Machine-learning estimates, not calculations

Crystal, Method, Remark, Ideal work of separation [J m-2]
orthorhombic Pt3Ge2 (001) grown on orthorhombic K2PtS2 (011), ML-r²SCAN+rVV10, this method failed a lab check: work of separation, 0.62
cubic Ge (100) grown on cubic CdS (100), ML-r²SCAN+rVV10, -, 1.49
P63/mmc Cd(0001) on R-3m TlBiS2(10-14), ML-r²SCAN+rVV10, this method failed a lab check: work of separation, 0.59
bcc Cr (110) grown on tetragonal MgF2 (110), ML-r²SCAN+rVV10, this method failed a lab check: work of separation, 0.78
MAX-phase Ti2AlN (0001) grown on cubic YZn (110), ML-r²SCAN+rVV10, -, 3.25
C15 YRh2 (100) grown on tetragonal MoSi2 (110), ML-r²SCAN+rVV10, -, 3.6
cubic Li2S (110) grown on perovskite GdScO3 (100), ML-r²SCAN+rVV10, -, 1.24
cubic ScSb (100) grown on cubic GaSb (100), ML-r²SCAN+rVV10, this method failed a lab check: work of separation, 1.27
cubic PbSe (110) grown on orthorhombic SiSe2 (010), ML-r²SCAN+rVV10, -, 0.29
tetragonal MnIr (112) grown on tetragonal CuAl2 (101), ML-r²SCAN+rVV10, -, 3.87
orthorhombic V3B4 (112) grown on rock-salt LaBi (100), ML-r²SCAN+rVV10, -, 1.73
Ir(001) on OsB2(110) (ruthenium diboride structure), ML-r²SCAN+rVV10, "this method has passed no lab check, and failed one on pairs that react", 5.05